Estimates, from a fitted model

# ML-estimated fundamental gap [eV]; ML-estimated volume modulus [GPa]; ML-estimated formation enthalpy [eV/atom]; ML-estimated Debye temperature [kelvin]
P₃TaMg₂ = 1.0, 87, -0.76, 340
CaMg₂P₂ = 2.1, 58, -1.1, 470
Tl₃Ga₃Se₂S₄ = 2.4, 33.4, -0.68, 180
WPt2O6 = 1.3, 247, -1.2, 380
TbFeSe₃ = 0.59, 66, -1.2, 230
ZnO₀.₄₄S₀.₅₆ = 3.0, 99, -1.4, 360
SrNaCO₃F = 6.4, 55, -2.6, 380
SrCu3Te0.05Sn3.95O12 = 2.3, 196, -1.8, 530